Surrogate-model predictions for known or invented materials

ML-r2SCAN meta-GGA run on Ca2Pd3Pt (R-3m) finished: lowest plasmon energy = 9 eV
ML-r2SCAN+rVV10 run on Ba4Se (Cmmm) finished: lowest plasmon energy = 6 eV
ML-r2SCAN meta-GGA run on TiAl8 (I4/mmm) finished: lowest plasmon energy = 16 eV
ML-r2SCAN meta-GGA run on Pt3Sn (I4/mcm, tetragonal) finished: lowest plasmon energy = 21 eV